Estimates for ideal, clean interfaces

When a TaN (10-10) [P-62m]/MoB2 (10-14) stack is calculated with estimated r2SCAN+rVV10, the work of separation is 3.8 J/m². We ran estimated r2SCAN+rVV10 on an Ag2BaSnS4 (001)/Zr3GeO8 (001) stack and found that its work of separation is 0.67 J/m². We ran estimated r2SCAN+rVV10 on a NbGe2 (0001)/Fe (110) stack and found that its work of separation is 3.99 J/m². When a PdSb2 (100)/VB2 (10-12) stack is calculated with estimated r2SCAN+rVV10, the work of separation is 2.37 J/m². When Co(0001) on Cu2O(111) (cuprite structure) is calculated with estimated r2SCAN+rVV10 (remark: this method failed a lab check: a work of adhesion's change between two substrates), the work of separation is 2.32 J/m². We ran estimated r2SCAN+rVV10 on a ScPd3 (111)/Cu3Al (001) stack and found that its work of separation is 3.36 J/m². When a FePt (001)/cubic GeTe (100) stack is calculated with estimated r2SCAN+rVV10 (remark: this method failed a lab check: work of separation), the work of separation is 2.64 J/m². We ran estimated r2SCAN+rVV10 on a TaNi2 (001)/TiRu (110) stack and found that its work of separation is 4.54 J/m². When a SrN6 (001)/ZnAl2Te4 (100) stack is calculated with estimated r2SCAN+rVV10, the work of separation is 0.5 J/m². We ran estimated r2SCAN+rVV10 on a Bi2Ru2O7 (110)/Th (110) stack and found that its work of separation is 6.1 J/m². We ran estimated r2SCAN+rVV10 on a polar orthorhombic ZrO2 (100)/LiOH (001) stack and found that its work of separation is 0.95 J/m². We ran estimated r2SCAN+rVV10 on a TaN (10-10) [P-6m2]/cubic CdSe (110) stack (remark: this method failed a lab check: work of separation) and found that its work of separation is 0.52 J/m². We ran estimated r2SCAN+rVV10 on Pm-3m MgPd(110) on P42/mnm TaO2(110) and found that its work of separation is 1.59 J/m². When AgMg(110) on WB(110) (α-MoB structure) is calculated with estimated r2SCAN+rVV10 (remark: this method has passed no lab check, and failed one on pairs that react), the work of separation is 2.45 J/m². We ran estimated r2SCAN+rVV10 on a Fe4N (111)/Cd (0001) stack and found that its work of separation is 2.37 J/m². We ran estimated r2SCAN+rVV10 on a Co2FeAl (111)/Na (110) stack and found that its work of separation is 1.59 J/m². When a Ti3InN (100)/TiO (20-1) stack is calculated with estimated r2SCAN+rVV10, the work of separation is 4.2 J/m². When a LiGa (111)/BaO2H2 (001) stack is calculated with estimated r2SCAN+rVV10 (remark: this method failed a lab check: work of separation), the work of separation is 0.94 J/m². We ran estimated r2SCAN+rVV10 on a HoTe (100)/AlF3 (01-12) stack (remark: this method failed a lab check: work of separation) and found that its work of separation is 0.71 J/m². When a Hf (0001)/AlSb (111)B stack is calculated with estimated r2SCAN+rVV10 (remark: this method failed a lab check: work of separation), the work of separation is 2.9 J/m². When an YMg (100)/Cu2SiS3 (010) stack is calculated with estimated r2SCAN+rVV10 (remark: this method failed a lab check: work of separation), the work of separation is 2.88 J/m². We ran estimated r2SCAN+rVV10 on a Ti3AlN (110)/tetragonal BaTiO3 (100) stack (remark: this method failed a lab check: work of separation) and found that its work of separation is 3.6 J/m². We ran estimated r2SCAN+rVV10 on P-6m2 WC(10-11) on Fm-3m ErAs(100) and found that its work of separation is 2.31 J/m². When a BaPd (010)/V (100) stack is calculated with estimated r2SCAN+rVV10, the work of separation is 1.62 J/m².